A fitted model's guesses for real and hypothetical materials (not first-principles results):

Compound, Space group, System, Method, Remark, Result
Y4RhAl3, P1, (001) surface plane, ML-DFT (r2SCAN), -, surface energy 1.1 J/m²
SrSi–ZnSe (110) interface, -, -, ML-r2SCAN with HSE06 band edges, this method failed a lab check, electron barrier 0.4 eV
BiSb3S6, R3m, "Bi_S + S_Bi antisite pair, charge: 0", ML-DFT (r2SCAN), -, energy to exchange two nearby atoms 1.5 eV
NiPt2Sc6, P4bm, (100) surface plane, ML-RPBE, -, adsorption energy of C by RPBE 0.9 eV
a-BaBOx (Ba:B = 56:44), -, -, ML-r2SCAN+rVV10, a learned potential made the glass, density 4.6 g/cm³
GeTe (110) [Fm-3m]/KCl (100) [Fm-3m] interface, -, -, ML-r2SCAN+rVV10 with HSE06 band edges, -, valence offset (film less substrate) 3.0 eV
Zr2HfN3, I4/mmm, -, "ML-r2SCAN, quasi-harmonic to first order", -, mean linear thermal expansion at 300 K by r2SCAN 7 10⁻⁶/K
a-AlO0.33N0.78 in contact with monolayer MoS2, -, -, ML-r2SCAN with hybrid band edges, a learned potential made the glass; this method failed a lab check, electron barrier 1.6 eV
V3B4 (001) [Immm] with an YFeO3 (110) [Pnma] overlayer, -, -, ML-r2SCAN+rVV10, this method failed a lab check, work of separation 3.3 J/m²
Tl7In8Bi3Se20, R-3m, -, ML-DFT (PBEsol), -, bulk modulus 48 GPa
amorphous Ni68Al32 oxide, -, -, ML-r2SCAN+rVV10, a learned potential made the glass, density 4.7 g/cm³
MnHfSe3, Ama2, -, ML-r2SCAN+rVV10, -, mean electron effective mass 0.7 electron masses